* cubic Zr₆Ni₂₃ [Fm3̄m]: ML-r2SCAN+rVV10 E(lowest non-FM order) − E(FM) 3 meV per magnetic atom
* rhombohedral CaMnF₆ [R3̄]: ML-r2SCAN+U magnon energy bandwidth 0.36 meV